- Zr$_{3}$Si$_{2}$ on top of diamond(001): ML-r²SCAN interfacial energy 3.67 J/m2
- Ba3MgO4 (Cmcm), neutral O vacancy, O-rich: ML-r²SCAN formation energy 6.02 eV